{"compound": "LiVO2(TeO3)", "space_group": "P212121", "method": "ML-r²SCAN", "elastic constant C33 [GPa]": 86}
{"compound": "Sr2MnRh7Sb3", "space_group": "Fmm2", "method": "ML-r²SCAN", "elastic constant C33 [GPa]": 181}
{"compound": "C12H20O2", "space_group": "P21", "method": "ML-r²SCAN+rVV10", "elastic constant C33 [GPa]": 20}
{"compound": "Ca5In4", "space_group": "I4/mmm", "method": "ML-r²SCAN", "elastic constant C33 [GPa]": 52}
{"compound": "Ca9Y6Zr10Pt5", "space_group": "I-4", "method": "ML-r²SCAN", "elastic constant C33 [GPa]": 80}
{"compound": "KFe12Sb6", "space_group": "P-31m", "method": "ML-r²SCAN", "elastic constant C33 [GPa]": 113}
{"compound": "Gd2Fe3O5F5", "space_group": "R-3", "method": "ML-r²SCAN", "elastic constant C33 [GPa]": 187}
{"compound": "MgFe4(SiO4)4", "space_group": "P-1", "method": "ML-r²SCAN+U", "elastic constant C33 [GPa]": 127}
{"compound": "Li5Hf2Co2S6", "space_group": "Pm", "method": "ML-r²SCAN", "elastic constant C33 [GPa]": 112}
{"compound": "Ni2GaGe3", "space_group": "C2221", "method": "ML-r²SCAN", "elastic constant C33 [GPa]": 243}
{"compound": "Mn2Pd5SiB2", "space_group": "P4/mbm", "method": "ML-r²SCAN", "elastic constant C33 [GPa]": 258}
{"compound": "Sn3Se3S", "space_group": "P21/m", "method": "ML-r²SCAN+rVV10 and r²SCAN", "elastic constant C33 [GPa]": 48}
{"compound": "In4Sb4As2Se9", "space_group": "P21/c", "method": "ML-r²SCAN+rVV10", "elastic constant C33 [GPa]": 43}
{"compound": "ZrRu7O16", "space_group": "P4mm", "method": "ML-r²SCAN", "elastic constant C33 [GPa]": 467}
{"compound": "Nb4InB2Te", "space_group": "P-6m2", "method": "ML-r²SCAN", "elastic constant C33 [GPa]": 259}
{"compound": "MgCo3Pd4Pt6", "space_group": "P21212", "method": "ML-r²SCAN", "elastic constant C33 [GPa]": 279}